According to ML-r²SCAN+rVV10, CaBe4CN2(01-15) [R-3m, #166] (from the bulk band edges) has a VBM depth below vacuum of 3.0 eV. At the ML-DFT-r2SCAN level, Co5CuSi2(001) [Pbam, #55] shows a vacuum work function of 4.6 eV. At the ML-DFT-r2SCAN level, ScMg4Zr2 [I4/mmm, #139] shows a formation energy per atom of 0.0 eV atom⁻¹. At the ML-r²SCAN+U and HSE06 level, BaNi(CO3)2 [P-1, #2] shows an electronic dielectric constant of 2.9. According to ML-r²SCAN with HSE06 band edges, Cr replacing In in In7AlP8 [F-43m, #216] (under the most favorable growth conditions for the defect) (remark: further charges may be stable) has a defect formation enthalpy with the Fermi energy at midgap of 1.5 eV. At the ML-HSE06 + spin-orbit coupling level, GaAs/In0.875Al0.125As on In0.4375Ga0.5625As(001) (remark: this method failed a lab check) shows a conduction band discontinuity ΔE_c (positive if higher in In0.875Al0.125As) of -0.3 eV. At the ML-r²SCAN+rVV10 level, Tl(0001)/ReB2(10−10) (remark: this method failed a lab check) shows a work of separation W_sep of 1.9 J/m^2. At the ML-r²SCAN+rVV10 level, Ba2OS [Pmmn, #59] shows a shear modulus G of 23 GPa. At the ML-GW (G0W0@r²SCAN) level, Sr3In3Ge2SbO14 [P321, #150] shows a predicted band gap E_g of 4.9 eV. At the ML-r²SCAN+rVV10 with HSE06 band edges level, HfO2(010) [Pbca] on a GeAsSe(001) substrate shows a valence band discontinuity ΔE_v (positive if higher in HfO2) of -1.6 eV. According to ML-DFT-r2SCAN, Cu3Tc deposited on ZrO2 (remark: a learned potential made the glass; this method failed a lab check) has a WF_eff of 4.1 eV. At the ML-r²SCAN+rVV10 level, glassy Zn0.46In0.33Ga0.11Ge0.1O1.32 (remark: a learned potential made the glass) shows a mass density ρ_m of 5.9 g/cc. At the ML-r²SCAN+rVV10 level, Rb2GeBr4(103) [Pnma, #62] shows a surface energy per unit area of 0.2 J/m^2. At the ML-r²SCAN with HSE06 band edges level, NbZn3 on InGaP2(110) (remark: this method failed a lab check) shows an E_c − E_F at the interface of 0.8 eV. According to ML-r²SCAN with hybrid band edges, the interface between Zn0.6Ti0.4O1.4 and 1L WSe2 (remark: a learned potential made the glass; this method failed a lab check) has a conduction band discontinuity ΔE_c (positive if higher in Zn0.6Ti0.4O1.4) of 0.8 eV. At the ML-HSE06 + spin-orbit coupling level, InGaAs (In content 68.75%)/In0.8125Ga0.1875As0.625P0.375, (001) orientation, at the in-plane lattice constant of AlAs0.5Sb0.5 (remark: this method failed a lab check) shows a conduction band discontinuity ΔE_c (positive if higher in In0.8125Ga0.1875As0.625P0.375) of 0.2 eV. According to ML-r²SCAN+rVV10 with HSE06 band edges, CuZn(110)/CeO2(111) has an E_c − E_F at the interface of 0.8 eV. According to ML-r²SCAN with HSE06's shift, a-As6Te14Se80 (at.%) (remark: a learned potential made the glass; this method failed a lab check) has a predicted Tauc optical gap of 1.1 eV. According to ML-r²SCAN+rVV10 with HSE06 band edges, a vacancy on the Sb sublattice in TbSb3S6 [P2_1/m, #11] (under the most favorable growth conditions for the defect) (remark: further charges may be stable) has a defect formation enthalpy with the Fermi energy at midgap of 0.6 eV. At the ML-DFT-HSE06 level, Nb on Hf's site in Hf2TiS6 [C2/m] (remark: further charges may be stable) shows a (0/+) level relative to the valence band maximum of 0.9 eV. At the ML model of a dielectric-dependent hybrid + spin-orbit coupling level, LaAlO3/LaAl0.25Lu0.75O3, (001) orientation, at the in-plane lattice constant of Ba0.5Pb0.5TiO3 (remark: this method failed a lab check) shows a valence band discontinuity ΔE_v (positive if higher in LaAlO3) of -0.3 eV. At the ML-DFT-r2SCAN level, Y3ScTi2Nb8Mo [P-6m2] shows a plasma frequency of 2.9 eV. According to ML-r²SCAN+rVV10, C6H13ClN2 [Cmc21] has a formation energy per atom of -0.2 eV atom⁻¹. At the ML-r²SCAN+rVV10 level, a tetragonal YSi2(001)/Li3Sb(100) stack (remark: this method failed a lab check) shows a work of separation W_sep of 1.1 J/m^2. At the ML-DFT-r2SCAN level, HfTa deposited on Al2O3, with 4.5 O/nm² at the interface (remark: a learned potential made the glass) shows an unrelaxed work of adhesion of 2.8 J/m^2. At the ML-DFT-r2SCAN level, largely disordered La deposited on Al2O3, with 4.5 O/nm² at the interface (remark: a learned potential made the glass; this method failed a lab check) shows a WF_eff of 3.2 eV. At the ML-HSE06 + spin-orbit coupling level, GaAsSb (Sb content 6.25%)/InAlP (In content 25%), (001) orientation, at the in-plane lattice constant of In0.3125Ga0.6875As (remark: this method failed a lab check) shows a valence band discontinuity ΔE_v (positive if higher in GaAs0.9375Sb0.0625) of 0.8 eV. At the ML-r²SCAN+rVV10 with HSE06 band edges level, the Ni3N(0001)/HgCdTe2(100) [zincblende (110)] interface (remark: this method failed a lab check) shows an E_c − E_F at the interface of -0.5 eV. At the ML-DFT-r2SCAN level, amorphous SiO2/HfO2 with a mixed-oxide dipole layer (75% W, 25% In) (remark: a learned potential made the glass; this method failed a lab check; the HfO2 is largely crystalline) shows a gate threshold voltage shift of -0.21 V. According to ML-PBEsol + spin-orbit coupling, ScNb3C4 [Pm-3m, #221] has an electrical resistivity at 300 K of 23 μΩ-cm. According to ML-DFT-r2SCAN, Ca4Al6O12(SO4) [I-43m, #217] has a Tr(κ_L)/3 of the isotopically pure material at 300 K (BTE, r2SCAN functional) of 2.7 W m⁻¹ K⁻¹. According to ML-DFT-r2SCAN, the (210) surface of Sr6Bi2O11 [P1] has a surface energy per unit area of 0.9 J/m^2.